Surrogate-model predictions

crystal & case & method & equilibrium binding energy at the valence band's top [eV] \\
\hline
4H-SiC & one Si atom in an interstitial position adjacent to the F_C substitutional defect & ML-estimated HSE06 & -1.77 \\